A fitted model's guesses for materials that may not exist (not first-principles results):

Si₀.₅₅Ti₀.₄₅O₁.₃₈₁N₀.₄₁₃ glass was studied in ML-r2SCAN (remark: a learned potential made the glass), where its formation energy equals -2.45 eV atom⁻¹. Within ML-HSE06, the (0001) surface of PtSe2 (R-3m) (from the bulk band edges) is found to have an E_vac − E_VBM of 5.53 eV. Ge₁₀P₂₁Te₃₃Se₃₆ glass was studied in ML-r²SCAN+rVV10 (remark: a learned potential made the glass), where its formation energy equals 0.02 eV atom⁻¹. BaSrGaAl (Amm2) was studied in ML-r2SCAN, where its E_form equals -0.32 eV atom⁻¹. A Vac_Pd⁰ center in PtPd₅Fe₆ (Immm) (Pd-rich) was studied in ML-r2SCAN, where its E_f equals 1.82 eV. Within ML-HSE06+SOC, AlSb/In0.625Al0.3125Ga0.0625As0.8125Sb0.1875 on InP(001) (remark: this method failed a lab check) is found to have a ΔEv (AlSb relative to In₀.₆₂₅Al₀.₃₁₂₅Ga₀.₀₆₂₅As₀.₈₁₂₅Sb₀.₁₈₇₅) of 0.32 eV. Ba3TbRhO6 (R-3c) was studied in ML-HSE06, where its ε∞ equals 4.32. Within ML-r²SCAN with HSE06 band edges, Ni2In3 on Ge(110) (remark: this method failed a lab check) is found to have an n-SBH of 0.61 eV. Within ML-r²SCAN+rVV10 with HSE06 band edges, cubic ZrN(100) on a tetragonal Cu₂S(101) substrate (remark: this method failed a lab check) is found to have an n-SBH of 0.33 eV. Sr4ON2 (P6322) was studied in ML-HSE06, where its estimated electronic band gap equals 1.51 eV. In₂TeS₂ (I4₁md) was studied in ML-r²SCAN+rVV10, where its isotropic average of the lattice thermal conductivity tensor at 300 K without isotopic disorder (phonon Boltzmann equation, r2SCAN meta-GGA) equals 1.72 W/(m K). the InGaP (In content 43.75%)–GaAsSb (Sb content 18.75%) heterointerface, strained to In₀.₃₅Ga₀.₆₅As (001) was studied in ML-HSE06+SOC (remark: this method failed a lab check), where its ΔEv (In₀.₄₃₇₅Ga₀.₅₆₂₅P relative to GaAs₀.₈₁₂₅Sb₀.₁₈₇₅) equals -0.53 eV. A Vac_Fe⁰ center in Rh₃Fe (Pm3̄m) (Fe-rich) was studied in ML-r2SCAN, where its E_f equals 2.39 eV. Within ML-HSE06, YLa₂Sb₃O₁₂ (P2₁/c) is found to have an ε∞ of 3.72. Within ML-r²SCAN with HSE06's shift, amorphous Nb41Ba39Y20 oxide (remark: a learned potential made the glass; this method failed a lab check) is found to have an estimated Tauc optical gap of 4.80 eV. C49-TiSi2 on AlN(0001) was studied in ML-r2SCAN, where its interfacial energy γ equals 2.02 J m⁻². Within ML-PBE0, Lu₂ZnCdO₅ (C2) is found to have an εs of 12.7. Within ML-r²SCAN, quasi-harmonic to first order, Ga₈GdB₇O₂₄ (Amm2) is found to have a mean linear thermal expansion coefficient at 300 K from r2SCAN of 4.7 10⁻⁶/K. the crystalline NbSnN₂/Al₂O₃ interface, interfacial oxygen 2 nm⁻² was studied in ML-r2SCAN (remark: a learned potential made the glass), where its unrelaxed work of separation equals 2.31 J m⁻². A-type Nd₂O₃(0001) on a hexagonal Si₃N₄(0001) substrate was studied in ML-r²SCAN+rVV10 (remark: this method failed a lab check), where its work of separation W_sep equals 3.28 J m⁻². RaF₁₃ (Fm3̄c) was studied in ML-r2SCAN, where its compression modulus equals 17.6 GPa. Within ML-r²SCAN with HSE06 band edges, a Sᵢ center in Co₂GeS₄ (I4̄) (growth conditions most conducive to defect formation) (remark: further charges may be stable) is found to have a defect formation energy with EF halfway between the VBM and CBM of 2.02 eV. Within ML-HSE06, LiAg2B3S6 (I-42d) is found to have an estimated electronic band gap of 3.24 eV. Within ML-r²SCAN with HSE06 band edges, Mg on Na's site in KNa2BS3 (Pmmn) (in the growth that favours it most) (remark: further charges may be stable) is found to have a defect formation energy with EF halfway between the VBM and CBM of 0.80 eV.